Q: What is the ML-estimated static relative permittivity of LiNdNb2O7?
A: 53. Q: What is the ML-estimated static relative permittivity of MgO4PRb?
A: 6.4. Q: What is the ML-estimated static relative permittivity of Sr2Nb0.5Ta0.5InLa0.036O6.05?
A: 19.0.